Surrogate-model predictions

With estimated r2SCAN+rVV10, we obtain for hexagonal TaSi2(0001) covered by tetragonal NbAs(001) a work of separation of 4.97 J/m².
With estimated r2SCAN+rVV10, we obtain for orthorhombic Pb3O4(100) covered by cubic Ge(110) a work of separation of 1.79 J/m².
Calculations on cubic PbF2(110) covered by tetragonal SrGa4(112) with estimated r2SCAN+rVV10 (remark: this method failed a lab check: work of separation) yield a work of separation of 0.75 J/m².
Calculations on tetragonal MgF2(100) covered by monoclinic In2Ge2O7(111) with estimated r2SCAN+rVV10 yield a work of separation of 1.36 J/m².
With estimated r2SCAN+rVV10, we obtain for Fm-3m CaF2(110) on Fm-3m KH(110) a work of separation of 0.97 J/m².
With estimated r2SCAN+rVV10, we obtain for La(001) on Ti-ended Ti5Si3(10−11) (Mn5Si3 structure) (remark: this method has passed no lab check, and failed one on pairs that react) a work of separation of 2.56 J/m².
Calculations on orthorhombic SrSn(010) covered by tetragonal RuO2(110) with estimated r2SCAN+rVV10 yield a work of separation of 1.91 J/m².
Calculations on Pm-3m TiRe(111) on R3m GeTe(11-20) with estimated r2SCAN+rVV10 (remark: this method failed a lab check: work of separation) yield a work of separation of 3.3 J/m².
Calculations on R-3m Pt3Te4(0001) on R-3m RbHoSe2(11-20) with estimated r2SCAN+rVV10 (remark: this method failed a lab check: work of separation) yield a work of separation of 0.46 J/m².
With estimated r2SCAN+rVV10, we obtain for P63/mmc Mg(10-10) on R-3m Ti8C5(01-15) a work of separation of 2.43 J/m².
Calculations on tetragonal OsAl2(001) covered by rhombohedral CuInO2(01-12) with estimated r2SCAN+rVV10 yield a work of separation of 2.41 J/m².
With estimated r2SCAN+rVV10, we obtain for hexagonal TaGe2(0001) covered by cubic ZrRu(100) a work of separation of 4.19 J/m².
With estimated r2SCAN+rVV10, we obtain for Pnma LaScO3(100) on Pnma GdScO3(100) a work of separation of 3.15 J/m².
Calculations on hexagonal CuS(0001) covered by hexagonal Sm(0001) with estimated r2SCAN+rVV10 yield a work of separation of 4.73 J/m².
With estimated r2SCAN+rVV10, we obtain for the interface between Cd(0001) and NaCl(001) (remark: this method failed a lab check: a work of adhesion's change between two substrates) a work of separation of 0.29 J/m².
Calculations on orthorhombic Ba3GeO(010) covered by cubic Pb(100) with estimated r2SCAN+rVV10 (remark: this method failed a lab check: work of separation) yield a work of separation of 0.71 J/m².
Calculations on cubic Cu(111) covered by orthorhombic PtGe(101) with estimated r2SCAN+rVV10 yield a work of separation of 2.83 J/m².
Calculations on tetragonal Sn(100) covered by hexagonal Nb2AlC(0001) with estimated r2SCAN+rVV10 yield a work of separation of 3.35 J/m².
Calculations on tetragonal BaSe3(100) covered by rhombohedral RbSmSe2(0001) with estimated r2SCAN+rVV10 yield a work of separation of 0.51 J/m².
With estimated r2SCAN+rVV10, we obtain for cubic Ni(110) covered by hexagonal Pd2Ge(11-21) a work of separation of 3.47 J/m².
With estimated r2SCAN+rVV10, we obtain for P-6m2 TaN(10-10) on P3121 BaZnO2(01-12) (remark: this method failed a lab check: work of separation) a work of separation of 1.39 J/m².
With estimated r2SCAN+rVV10, we obtain for orthorhombic Sc2Se3(001) covered by cubic MgAl2O4(100) a work of separation of 1.54 J/m².
With estimated r2SCAN+rVV10, we obtain for tetragonal NdSF(001) covered by orthorhombic RuB2(110) (remark: this method failed a lab check: work of separation) a work of separation of 1.35 J/m².
Calculations on monoclinic BaTi2O5(001) covered by tetragonal Bi2O2Se(103) with estimated r2SCAN+rVV10 yield a work of separation of 0.82 J/m².
Calculations on P4132 Nb3Al2C(100) on Pm-3n Nb3Ge(100) with estimated r2SCAN+rVV10 yield a work of separation of 4.63 J/m².
Calculations on F-43m BeTe(110) on Pm-3m KMgF3(110) with estimated r2SCAN+rVV10 yield a work of separation of 1.08 J/m².
Calculations on Fm-3m Ag(111) on I41/a SrAu2O4(110) with estimated r2SCAN+rVV10 (remark: this method failed a lab check: work of separation) yield a work of separation of 1.64 J/m².
With estimated r2SCAN+rVV10, we obtain for Pm-3m LaCd(100) on Fd-3m Ge(110) (remark: this method failed a lab check: work of separation) a work of separation of 2.73 J/m².
With estimated r2SCAN+rVV10, we obtain for monoclinic GdTaO4(010) covered by tetragonal Fe2B(101) (remark: this method failed a lab check: work of separation) a work of separation of 1.18 J/m².
Calculations on cubic Cu3NbS4(110) covered by cubic Co2FeSi(110) with estimated r2SCAN+rVV10 (remark: this method failed a lab check: work of separation) yield a work of separation of 1.45 J/m².
Calculations on cubic Nb(100) covered by orthorhombic YGe(010) with estimated r2SCAN+rVV10 yield a work of separation of 2.95 J/m².
Calculations on tetragonal CaMoO4(001) covered by cubic HoS(100) with estimated r2SCAN+rVV10 (remark: this method failed a lab check: work of separation) yield a work of separation of 1.41 J/m².